Estimated by a model fitted to DFT

## cubic CoSi2(111) on a triclinic Bi4O7(010) substrate
ML-estimated r2SCAN+rVV10 results
remark: this method failed a lab check: work of separation
work of separation W_sep: 1.86 J m⁻²

## Ru(0001) on YSi(111) (CrB structure)
ML-estimated r2SCAN+rVV10 results
remark: this method has passed no lab check, and failed one on pairs that react
work of separation W_sep: 3.56 J m⁻²

## C15 ScNi2(111) on a cubic GeTe(110) substrate
ML-estimated r2SCAN+rVV10 results
remark: this method failed a lab check: work of separation
work of separation W_sep: 2.49 J m⁻²

## P213 CoSi(100) on P-6m2 LiPd(10-10)
ML-estimated r2SCAN+rVV10 results
work of separation W_sep: 3.09 J m⁻²

## CsCl-type NdHg(110) on a cubic RuAl(110) substrate
ML-estimated r2SCAN+rVV10 results
work of separation W_sep: 2.94 J m⁻²

## marcasite-type NiSb2(010) on a monoclinic Cu2SnS3(010) substrate
ML-estimated r2SCAN+rVV10 results
remark: this method failed a lab check: work of separation
work of separation W_sep: 1.21 J m⁻²

## cubic LaPt2(110) on a fcc Al(110) substrate
ML-estimated r2SCAN+rVV10 results
work of separation W_sep: 3.55 J m⁻²

## cubic SrCl2(110) on a rhombohedral Sr2NBr(10-14) substrate
ML-estimated r2SCAN+rVV10 results
work of separation W_sep: 0.5 J m⁻²

## cubic FeNi3(110) on a hexagonal CdS(11-20) substrate
ML-estimated r2SCAN+rVV10 results
remark: this method failed a lab check: work of separation
work of separation W_sep: 1.83 J m⁻²

## tetragonal Ta2B(001) on a tetragonal FePt(001) substrate
ML-estimated r2SCAN+rVV10 results
work of separation W_sep: 5.34 J m⁻²

## fcc Cu(110) on a hexagonal K3As(0001) substrate
ML-estimated r2SCAN+rVV10 results
remark: this method failed a lab check: work of separation
work of separation W_sep: 0.89 J m⁻²

## Pm-3n Mo3Si(111) on Fm-3m HfC(100)
ML-estimated r2SCAN+rVV10 results
work of separation W_sep: 3.03 J m⁻²